PrNbO4 (010) with a Cr (110) overlayer; ML-r2SCAN+rVV10 with HSE06 band edges (remark: this method failed a lab check; 4f levels left out); electron barrier: 0.80 eV
Cu3TaSe4 (110) with a VRh3 (111) overlayer; ML-r2SCAN+rVV10 with HSE06 band edges (remark: this method failed a lab check); electron barrier: 1.02 eV
Fm-3m ErAs(100) on P3121 BiPO4(10-10); ML-r2SCAN+rVV10 with HSE06 band edges (remark: this method failed a lab check; 4f levels left out); electron barrier: 1.47 eV
AlN (0001)A with a Ti2InN (0001) overlayer, coincidence cell 2; ML-r2SCAN+rVV10 with HSE06 band edges (remark: this method failed a lab check); electron barrier: 2.66 eV
LiF (100) with a TiAl (110) overlayer; ML-r2SCAN+rVV10 with HSE06 band edges (remark: this method failed a lab check); electron barrier: 4.67 eV
Bi2SiO5 (110) with an Au (110) overlayer; ML-r2SCAN+rVV10 with HSE06 band edges (remark: this method failed a lab check); electron barrier: 1.68 eV
P-3m1 Ta2C(0001) on Cmc21 Cs2S3(110); ML-r2SCAN+rVV10 with HSE06 band edges (remark: this method failed a lab check); electron barrier: 2.19 eV
cubic ZnS (100) with a TaB (111) overlayer, coincidence cell 2; ML-r2SCAN+rVV10 with HSE06 band edges (remark: this method failed a lab check); electron barrier: 1.68 eV
Mg3BN3 (10-10) with a Pb (100) overlayer; ML-r2SCAN+rVV10 with HSE06 band edges (remark: this method failed a lab check); electron barrier: 0.93 eV
WS2 (0001) with a Ru2Si (100) overlayer; ML-r2SCAN+rVV10 with HSE06 band edges (remark: this method failed a lab check); electron barrier: 0.63 eV
Al4C3 (0001) with a Nb3Ge (100) overlayer; ML-r2SCAN+rVV10 with HSE06 band edges (remark: this method failed a lab check); electron barrier: 0.68 eV
ferroelectric orthorhombic HfO2 (100) with a Mo5Si3 (110) overlayer; ML-r2SCAN+rVV10 with HSE06 band edges (remark: this method failed a lab check); electron barrier: 1.79 eV
PbSe (100) with a La2BiO2 (101) overlayer; ML-r2SCAN+rVV10 with HSE06 band edges (remark: this method failed a lab check); electron barrier: -0.49 eV
P42/mnm RuO2(101) on P4/nmm LaSF(001), fit 2; ML-r2SCAN+rVV10 with HSE06 band edges (remark: this method failed a lab check); electron barrier: 0.55 eV
Y3GaO6 (110) with a Pt (100) overlayer; ML-r2SCAN+rVV10 with HSE06 band edges (remark: this method failed a lab check); electron barrier: 2.84 eV
AlGaN2 (010) [wurtzite (10-10)] with a SrPd5 (10-10) overlayer, coincidence cell 2; ML-r2SCAN+rVV10 with HSE06 band edges (remark: this method failed a lab check); electron barrier: 2.58 eV
Pm-3m VTc(100) on Pnnm FeSe2(101); ML-r2SCAN+rVV10 with HSE06 band edges (remark: this method failed a lab check); electron barrier: 1.03 eV
Im-3m Nb(110) on Pnma CaSnO3(100); ML-r2SCAN+rVV10 with HSE06 band edges (remark: this method failed a lab check); electron barrier: -0.13 eV
MgIn2S4 (100) with a Pd3Te2 (010) overlayer, coincidence cell 2; ML-r2SCAN+rVV10 with HSE06 band edges (remark: this method failed a lab check); electron barrier: 0.46 eV
Ca2Si (001) with an YRh2 (110) overlayer; ML-r2SCAN+rVV10 with HSE06 band edges (remark: this method failed a lab check); electron barrier: 0.59 eV
BaZrO3 (100) with a CoSi (110) overlayer, coincidence cell 3; ML-r2SCAN+rVV10 with HSE06 band edges (remark: this method failed a lab check); electron barrier: 1.37 eV
Pm-3m YAg(110) on P-421m BaTe3(100); ML-r2SCAN+rVV10 with HSE06 band edges (remark: this method failed a lab check); electron barrier: 0.73 eV
MgSiAs2 (001) with a HfN (100) overlayer; ML-r2SCAN+rVV10 with HSE06 band edges (remark: this method failed a lab check); electron barrier: 1.12 eV
I4/mmm Y2BiO2(101) on P-3m1 HfS2(0001); ML-r2SCAN+rVV10 with HSE06 band edges (remark: this method failed a lab check); electron barrier: 0.29 eV
Ba2SnO4 (001) with a Hf5Te4 (100) overlayer; ML-r2SCAN+rVV10 with HSE06 band edges (remark: this method failed a lab check); electron barrier: 0.72 eV
SiSe2 (110) with a Rh2P (110) overlayer; ML-r2SCAN+rVV10 with HSE06 band edges (remark: this method failed a lab check); electron barrier: 0.62 eV
I41md NbP(001) on R-3m GaGeTe(0001); ML-r2SCAN+rVV10 with HSE06 band edges (remark: this method failed a lab check); electron barrier: 0.51 eV
Ta3N5 (001) with a TiN (100) overlayer; ML-r2SCAN+rVV10 with HSE06 band edges (remark: this method failed a lab check); electron barrier: 0.18 eV
P6/mmm NdGa2(0001) on Pnma TaVO5(010); ML-r2SCAN+rVV10 with HSE06 band edges (remark: this method failed a lab check; 4f levels left out); electron barrier: -0.12 eV
Ba4Sb2O (001) with a Mo (110) overlayer; ML-r2SCAN+rVV10 with HSE06 band edges (remark: this method failed a lab check); electron barrier: -0.11 eV
ZnSnF6 (01-12) with a HoTl (110) overlayer; ML-r2SCAN+rVV10 with HSE06 band edges (remark: this method failed a lab check; 4f levels left out); electron barrier: 0.17 eV
YBO3 (100) with a PrCd (110) overlayer; ML-r2SCAN+rVV10 with HSE06 band edges (remark: this method failed a lab check; 4f levels left out); electron barrier: 2.19 eV